Surrogate-model predictions for possibly hypothetical materials

Sc3ZrSn2C2 (space group P3m1) | ML-r²SCAN | reflectivity at the dip 42.6 %
LaMn4P12 (space group Im-3) | ML-r²SCAN | average imaginary part of the interband relative permittivity (800–2500 nm) 12.4